Formula & Functional & Result \\
\hline
I4/mmm Bi2O2Se(103) on Fm-3m Na2Te(110) & ML-r2SCAN+rVV10 with HSE06 band edges & valence band offset Ev(Bi2O2Se) − Ev(Na2Te) -0.02 eV \\
Ca3BN3 (110) [P4/mmm]/NaH (100) [Fm-3m] heterointerface & ML-r2SCAN+rVV10 with HSE06 band edges & valence band offset Ev(Ca3BN3) − Ev(NaH) 2.35 eV \\